Surrogate-model predictions

Calculations on P21/m Ir4Si5(001) on Pnnm InS(101) with ML-predicted r²SCAN+rVV10 (remark: this method failed a lab check: work of separation) yield a separation work of 1.77 J/m^2.

Calculations on P4/nmm LaOF(100) on Pnma Sb2Se3(100) with ML-predicted r²SCAN+rVV10 yield a separation work of 0.43 J/m^2.

With ML-predicted r²SCAN+rVV10, we obtain for P63/mmc TlInS2(0001) on R-3 CrBr3(0001) a separation work of 0.22 J/m^2.

Calculations on P6/mmm YSi2(10-10) on F-43m AlP(110) with ML-predicted r²SCAN+rVV10 (remark: this method failed a lab check: work of separation) yield a separation work of 0.82 J/m^2.

With ML-predicted r²SCAN+rVV10, we obtain for Ba(110) on Pd2Si(0001) (Fe2P structure) (remark: this method has passed no lab check, and failed one on pairs that react) an ideal work of separation (W_sep) of 2.02 J/m^2.

Calculations on cubic LaRu2(110) on a tetragonal Ba2ZrO4(110) substrate with ML-predicted r²SCAN+rVV10 (remark: this method failed a lab check: work of separation) yield a separation work of 1.41 J/m^2.

Calculations on orthorhombic V3B4(112) on an orthorhombic palladium monosilicide (101) substrate with ML-predicted r²SCAN+rVV10 yield a separation work of 2.96 J/m^2.

Calculations on cubic LuMg(100) on a hexagonal zirconium diboride (11-20) substrate with ML-predicted r²SCAN+rVV10 yield a separation work of 3.86 J/m^2.

With ML-predicted r²SCAN+rVV10, we obtain for tetragonal tungsten monoboride (112) on a rhombohedral NaRhO2(10-14) substrate (remark: this method failed a lab check: work of separation) a separation work of 2.39 J/m^2.

Calculations on P-4m2 Si3Ge(110) [diamond structure (100)] on P-4m2 AlGaAs2(001) [zincblende (100)] with ML-predicted r²SCAN+rVV10 yield a separation work of 2.9 J/m^2.

With ML-predicted r²SCAN+rVV10, we obtain for hexagonal tantalum disilicide (0001) on a cubic thallium bromide (110) substrate (remark: this method failed a lab check: work of separation) a separation work of 0.98 J/m^2.

With ML-predicted r²SCAN+rVV10, we obtain for rhombohedral germanium telluride (11-20) on a monoclinic indium tantalate (110) substrate a separation work of 0.74 J/m^2.

Calculations on lead(111) bonded to ditungsten carbide (111) with ML-predicted r²SCAN+rVV10 (remark: this method has passed no lab check, and failed one on pairs that react) yield an ideal work of separation (W_sep) of 2.03 J/m^2.

Calculations on tetragonal Nb3Si(110) on a hexagonal palladium monotelluride (10-10) substrate with ML-predicted r²SCAN+rVV10 yield a separation work of 3.13 J/m^2.

With ML-predicted r²SCAN+rVV10, we obtain for FeB-type zirconium monogermanide (010) on an orthorhombic yttrium orthoaluminate (001) substrate (remark: this method failed a lab check: work of separation) a separation work of 2.13 J/m^2.

Calculations on cubic yttrium monoselenide (100) on a defect chalcopyrite zinc indium selenide (001) substrate with ML-predicted r²SCAN+rVV10 (remark: this method failed a lab check: work of separation) yield a separation work of 1.52 J/m^2.